rhombohedral ScF$_{3}$ (space group No. 167), fluorine interstitial (F$_\text{i}$), optimal growth conditions for forming the defect by ML-r2SCAN with HSE06 band edges (remark: further charges may be stable) -> formation energy with Fermi level in mid gap 0.06 eV
Sr3W2O9 (space group R-3c), Sr on W's site, in the growth that favours it most by ML-r2SCAN with HSE06 band edges (remark: further charges may be stable) -> formation energy with Fermi level in mid gap 4.44 eV